Rough figures, taken from calculations and perturbed at random

{"compound": "4H-CSi", "system": "C–F complex (C_Si–F_C)", "method": "approximate hybrid DFT (HSE06)", "charge-state transition level (+1/0) referenced to the VBM [eV]": 1.88}